Formula	Space group	System	Functional	Remark	Result
VTi5C6	C2/m	-	ML-r2SCAN meta-GGA	-	estimated bandgap energy 0.00 eV
Mo2GaRbO8	P-3m1	Ga interstitial migration, ion charge: 2, path: the easiest	ML-HSE06 on a learned potential's paths	-	migration barrier 1.03 eV
glassy (Ga2O3)0.617(Y2O3)0.252(TiO2)0.131	-	-	an ML model of a learned potential	-	mass density (ρ) 4.56 g/cc
(11-1)-oriented Ba18In6P3Au13 surface	P21/c	-	ML-r2SCAN meta-GGA	-	electron work function 2.46 eV
NbAgTl2S4	Fddd	-	ML-r2SCAN+rVV10	-	effective mass (holes) 1.01 m_0
Mn2Li2Si2O7	Ama2	-	ML-r2SCAN meta-GGA	-	static dielectric constant 8.2
TbCsS2	R-3m	N-on-S substitution (N_S)	ML-r2SCAN+rVV10 with HSE06 band edges	further charges may be stable; 4f levels left out	(+1/0) defect level above the top of the valence band 0.78 eV
(001)-oriented MoSc2N4 surface	P4/nmm	-	ML-r2SCAN meta-GGA	-	electron work function 4.78 eV
barium sulfate	I41/a	-	ML-r2SCAN meta-GGA	without LO-TO splitting	highest-frequency Γ mode without LO–TO splitting 1133 cm^-1
NiAl2Mn3Ce6	Pmm2	-	ML-r2SCAN meta-GGA	-	E_f -0.18 eV per atom
ZnK6Sb2Te	R-3m	-	ML-HSE06 hybrid DFT	-	estimated bandgap energy 1.69 eV
GaYB4	R3m	-	ML-GGA-PBEsol	-	bulk resistivity at room temperature 13.4 μΩ-cm